Estimates for ideal, clean interfaces

When tetragonal MgSb$_2$O$_6$(001) with a cubic NaH(100) overlayer is calculated with surrogate r2SCAN+rVV10, the work per unit area to separate the interface into two free surfaces is 1.33 J/m2.
We ran surrogate r2SCAN+rVV10 on tetragonal SnO$_2$(101) with a monoclinic NbSb$_2$(10$\bar{1}$) overlayer (remark: this method failed a lab check: work of separation) and found that its work per unit area to separate the interface into two free surfaces is 1.27 J/m2.
When Im-3m Ir3Ge7(110) on Im-3m Mo(110) is calculated with surrogate r2SCAN+rVV10, the work per unit area to separate the interface into two free surfaces is 3.86 J/m2.
We ran surrogate r2SCAN+rVV10 on hexagonal La$_{10}$Si$_8$O$_3$(10$\bar{1}$0) with a cubic NdSb(100) overlayer and found that its work per unit area to separate the interface into two free surfaces is 1.22 J/m2.
We ran surrogate r2SCAN+rVV10 on I41/amd Sn(110) on P-6m2 NbN(10-10) and found that its work per unit area to separate the interface into two free surfaces is 1.09 J/m2.
We ran surrogate r2SCAN+rVV10 on cubic TlCl(100) with a rhombohedral B$_{13}$C$_2$(01$\bar{1}$2) overlayer (remark: this method failed a lab check: work of separation) and found that its work per unit area to separate the interface into two free surfaces is 0.75 J/m2.
We ran surrogate r2SCAN+rVV10 on P-3m1 Mg3Sb2(0001) on P63mc BeO(10-10) and found that its work per unit area to separate the interface into two free surfaces is 1.01 J/m2.
We ran surrogate r2SCAN+rVV10 on trigonal ZrTe$_2$(0001) with an orthorhombic Pt$_2$Ge$_3$(201) overlayer and found that its work per unit area to separate the interface into two free surfaces is 0.59 J/m2.
We ran surrogate r2SCAN+rVV10 on trigonal CaSb$_2$O$_6$(10$\bar{1}$1) with a trigonal PdTe$_2$(0001) overlayer (remark: this method failed a lab check: work of separation) and found that its work per unit area to separate the interface into two free surfaces is 0.44 J/m2.
When P63/mmc Ta3AlC2(0001) on Fd-3m LuIr2(111) is calculated with surrogate r2SCAN+rVV10, the work per unit area to separate the interface into two free surfaces is 5.92 J/m2.
We ran surrogate r2SCAN+rVV10 on tetragonal Mo$_2$B(001) with a hexagonal Ti$_2$GaC(0001) overlayer and found that its work per unit area to separate the interface into two free surfaces is 4.9 J/m2.
We ran surrogate r2SCAN+rVV10 on orthorhombic Ba$_3$P$_4$(100) with a trigonal SrMg$_2$N$_2$(0001) overlayer and found that its work per unit area to separate the interface into two free surfaces is 0.88 J/m2.